Approximate values from a learned model for real and hypothetical materials

When non-crystalline 66MgO-19HfO2-15SnO2 (mol%) is calculated with ML-r2SCAN+rVV10 (remark: a learned potential made the glass), the density is 5.37 g/cm³.